Estimated by a model fitted to DFT

- ferroelectric orthorhombic hafnium(IV) oxide, Lu atom occupying a Hf lattice site next to a vanadium interstitial: estimated HSE06 (remark: shallow levels aren't counted) transition level above valence band (+1/0) 3.47 eV
- 4H-SiC (P63mc), F on Si's site next to interstitial K: estimated HSE06 binding energy (positive if they attract) (between neutral defects) 2.98 eV